orthorhombic O3 Ti1 Zn1 (Cmc21, #36) | ML-r2SCAN shifted to the HSE06 gap | onset of direct absorption at 1 per μm: 4.4 eV
trigonal As3 In1 O15 P2 Rb2 (P-3, #147) | ML-r2SCAN shifted to the HSE06 gap | onset of direct absorption at 1 per μm: 5.9 eV
rhombohedral Au2 Mg1 O6 Sn1 (R3, #146) | ML-r2SCAN+U shifted to the HSE06 gap | onset of direct absorption at 1 per μm: 2.9 eV
monoclinic As1 F8 Sr2 (C2/m, #12) | ML-r2SCAN shifted to the HSE06 gap | onset of direct absorption at 1 per μm: 3.3 eV
triclinic H30 S2 Si24 Te4 (P-1, #2) | ML-r2SCAN+rVV10 shifted to the HSE06 gap | onset of direct absorption at 1 per μm: 2.4 eV
orthorhombic Al1 B1 O3 (Pnma, #62) | ML-r2SCAN+U shifted to the HSE06 gap | onset of direct absorption at 1 per μm: 8.3 eV
tetragonal Ca1 Cl4 Na1 Tl1 (I4mm, #107) | ML-r2SCAN shifted to the HSE06 gap+SOC | onset of direct absorption at 1 per μm: 5.0 eV
monoclinic Ga1 Nd1 Te2 (P21/m, #11) | ML-r2SCAN+rVV10 shifted to the HSE06 gap | onset of direct absorption at 1 per μm: 1.5 eV